At the ML-r2SCAN level, La6Y2B in No. 123 shows a universal anisotropy index of 0.57.
At the ML-r2SCAN level, ZnPdEu in No. 62 shows a universal anisotropy index of 0.54.
According to ML-r2SCAN, Pt4ScBa in No. 44 has a universal anisotropy index of 0.48.
At the ML-r2SCAN level, Ga3ZnMg3Ge2 in No. 10 shows a universal anisotropy index of 1.68.
At the ML-r2SCAN level, OsAcH5 in No. 63 shows a universal anisotropy index of 0.84.
According to ML-r2SCAN+rVV10, La2SeSn in No. 166 has a universal anisotropy index of 2.23.
According to ML-r2SCAN, Y8Mg15GeAu22 in No. 123 has a universal anisotropy index of 0.60.
According to ML-r2SCAN, BeCl2 in No. 60 has a universal anisotropy index of 1.34.
At the ML-r2SCAN level, ZrAg2SeO2 in No. 12 shows a universal anisotropy index of 3.7.
At the ML-r2SCAN level, Au2Pd6InZr9 in No. 47 shows a universal anisotropy index of 1.43.
According to ML-r2SCAN, Pd18Ga6Al5Mg3Ca2 in No. 166 has a universal anisotropy index of 0.54.
At the ML-r2SCAN+U level, Sn5Ti5O14 in P1 shows a universal anisotropy index of 2.28.